A fitted model's guesses for real and hypothetical materials:

ML-DFT (r2SCAN) run on Sn3Pt4Nd2Si (space group P-4m2) finished: resistivity times mean free path along worst axis = 29 ×10⁻¹⁶ Ω m²
ML-DFT (r2SCAN) run on RuCr2Ge (space group I4/mmm) finished: resistivity times mean free path along worst axis = 22 ×10⁻¹⁶ Ω m²
ML-DFT (r2SCAN) run on Nb4C3N (space group R-3m) finished: resistivity times mean free path along worst axis = 12 ×10⁻¹⁶ Ω m²
ML-DFT (r2SCAN) run on GaFeSc (space group Imma) finished: resistivity times mean free path along worst axis = 17 ×10⁻¹⁶ Ω m²
ML-DFT (r2SCAN) run on MgAu3Al2 (space group P4/mmm) finished: resistivity times mean free path along worst axis = 12 ×10⁻¹⁶ Ω m²
ML-DFT (r2SCAN) run on Co5Mn2Ca (space group R3m) finished: resistivity times mean free path along worst axis = 26 ×10⁻¹⁶ Ω m²
ML-DFT (r2SCAN) run on Hg9Sn12La4Na3 (space group R-3) finished: resistivity times mean free path along worst axis = 64 ×10⁻¹⁶ Ω m²
ML-DFT (r2SCAN) run on BaNaAg3 (space group R-3m) finished: resistivity times mean free path along worst axis = 33 ×10⁻¹⁶ Ω m²
ML-r2SCAN+rVV10 run on Pd2Ac5O2 (space group Fmmm) finished: resistivity times mean free path along worst axis = 51 ×10⁻¹⁶ Ω m²
ML-DFT (r2SCAN) run on YMgAl (space group P-62m) finished: resistivity times mean free path along worst axis = 113 ×10⁻¹⁶ Ω m²
ML-DFT (r2SCAN) run on Al3FeAu2Zr3 (space group P-62m) finished: resistivity times mean free path along worst axis = 52 ×10⁻¹⁶ Ω m²
ML-DFT (r2SCAN) run on Sc4Sb2AsSe (space group P2/m) finished: resistivity times mean free path along worst axis = 26 ×10⁻¹⁶ Ω m²
ML-DFT (r2SCAN) run on Ag3IrNb3Si2 (space group P-3m1) finished: resistivity times mean free path along worst axis = 31 ×10⁻¹⁶ Ω m²
ML-DFT (r2SCAN) run on SnBe2Co2 (space group Immm) finished: resistivity times mean free path along worst axis = 23 ×10⁻¹⁶ Ω m²
ML-DFT (r2SCAN) run on Mn2Ti6Hf (space group C2/m) finished: resistivity times mean free path along worst axis = 26 ×10⁻¹⁶ Ω m²
ML-DFT (r2SCAN) run on Sn3TiY12S8 (space group Pm) finished: resistivity times mean free path along worst axis = 66 ×10⁻¹⁶ Ω m²
ML-DFT (r2SCAN) run on Sn4Fe2Bi (space group Cmcm) finished: resistivity times mean free path along worst axis = 32 ×10⁻¹⁶ Ω m²
ML-DFT (r2SCAN) run on Zn3MnZr12Hf8 (space group C2/c) finished: resistivity times mean free path along worst axis = 38 ×10⁻¹⁶ Ω m²
ML-DFT (r2SCAN) run on La6Ga2C (space group P21/c) finished: resistivity times mean free path along worst axis = 64 ×10⁻¹⁶ Ω m²
ML-DFT (r2SCAN) run on PtAuSr3 (space group Cmcm) finished: resistivity times mean free path along worst axis = 37 ×10⁻¹⁶ Ω m²
ML-DFT (r2SCAN) run on La2Au4Ge3S (space group P-4m2) finished: resistivity times mean free path along worst axis = 40 ×10⁻¹⁶ Ω m²
ML-DFT (r2SCAN) run on Pt3Co15GaLu2 (space group I4/mcm) finished: resistivity times mean free path along worst axis = 18 ×10⁻¹⁶ Ω m²
ML-DFT (r2SCAN) run on Ta2RuPd (space group I4/mmm) finished: resistivity times mean free path along worst axis = 10 ×10⁻¹⁶ Ω m²
ML-DFT (r2SCAN) run on MgIr2Ge (space group Cmcm) finished: resistivity times mean free path along worst axis = 23 ×10⁻¹⁶ Ω m²